Calculated results with some random noise added

compound & space group & case & method & remark & result \\
\hline
ferroelectric orthorhombic HfO2 & - & Ti occupying one Hf site and an interstitial H atom on neighbouring sites & approximate HSE06 & - & equilibrium binding energy at mid-gap 0.14 eV \\
zinc-blende GaAs & - & nearest-neighbor pair of C on the As site and As on the Ga site & approximate HSE06 & - & +1/0 thermodynamic level (from VBM) 0.4 eV \\
Al2O3 & C2/m & -2 state of substitutional Hf on the Al sublattice diffusing with a Al vacancy, θ-phase & approximate HSE06 & - & migration energy (along [0 1 0]) 2.16 eV \\
4H-SiC & P6$_3$mc & Cl-on-C substitution next to a vanadium-on-Si substitution & approximate HSE06 hybrid DFT & - & association energy (Cl$_\text{C}^{••}$ + vanadium$_\text{Si}^{×}$ → (Cl$_\text{C}$–vanadium$_\text{Si}$)$^{••}$, positive means attraction) 2.17 eV \\
bixbyite In2O3 & - & Sn on the In sublattice as a nearest neighbour of an extra O atom between lattice sites & approximate HSE06 & - & E_C − ε(+2/+1) 2.28 eV \\
m-ZrO2 & - & 1NN complex of the Mg_Zr substitutional defect with substitutional La on the Zr site & approximate HSE06 & the host may rearrange around La_Zr–Mg_Zr(0) & binding energy (positive if they attract) (between neutral defects) 1.56 eV \\
molybdenite (MoS2) & P63/mmc & carbon atom occupying a sulfur site next to chlorine substituting for sulfur & approximate HSE06 & - & complex binding energy, C_S(-1) + Cl_S(+1) → C_S–Cl_S(0) 0.54 eV \\
ZrSiO4 & I41/amd & Zr vacancy in the first coordination shell of a vacancy left by a missing O atom & approximate HSE06 & the host may rearrange around v_Zr(0) & binding energy, neutral complex from neutral partners 6.29 eV \\
h-BN & P63/mmc & complex of C at a site normally held by N and B substituting for N at nearest-neighbour separation & approximate HSE06 & B_N–C_N(-3) may not be converged & charge transition level (-2/-3) below the conduction band minimum 0.5 eV \\
germanium & - & phosphorus at a germanium site paired with silicon replacing a germanium atom & approximate HSE06 & - & E_B (neutral) -0.28 eV \\
quartz-type GeO2 & - & F_O substitutional defect immediately neighbouring interstitial H & approximate HSE06 & F_O–H_i(-2) has rearranged away from the named sites; the host may rearrange around F_O–H_i(-2); at or just beyond a band edge in HSE06 & energy of the 0/-2 transition above the valence band top 5.67 eV \\
w-AlN & - & Ca-on-Al substitution and Ca at a site normally held by Al side by side & approximate HSE06 & - & CBM-referenced depth of ε(+2/+1) 5.05 eV \\
wurtzite GaN & - & Ca at a site normally held by Ga directly beside In occupying one Ga site & approximate HSE06 & - & (+1/0) level measured from the valence band maximum 0.38 eV \\
wurtzite ZnO & - & single In atom replacing Zn in the first coordination shell of N occupying one O site & approximate HSE06 & - & +1/0 level, VBM-referenced 0.71 eV \\
bixbyite Y2O3 & - & one Zr atom in place of a host Y atom next to Al at a site normally held by Y & approximate HSE06 & - & reaction energy gain for Al_Y(0) + Zr_Y(0) → Al_Y–Zr_Y(0) 0.28 eV \\
β-Ga2O3 & - & B_Ga–V_Ga complex, q = -3 & approximate r2SCAN & - & migration enthalpy (along [0 1 0]) 1.43 eV \\
diamond cubic Si & Fd-3m & nearest-neighbour pair of the Cr_i defect and one C atom in place of a host Si atom & approximate HSE06 & - & complex binding energy for total charge 0 0.16 eV \\
hexagonal La2O3 & - & Ni_i, q = 0 & approximate r2SCAN & - & long-range migration barrier (within the (0 0 1) plane) 0.91 eV \\